According to ML-r2SCAN, TiGaSbO₆ (space group No. 9) has a bulk modulus of 204 GPa.

According to ML-HSE06, LaNi₆Ge₄ (space group No. 187) has a predicted band gap of 0.00 eV.